Rough figures, taken from calculations and perturbed at random

compound	symmetry	case	functional	(0/2-) level relative to the valence band maximum [eV]
diamond cubic silicon	Fd3̄m	Pt substitutional next to a S substitutional	approximate HSE06	1.43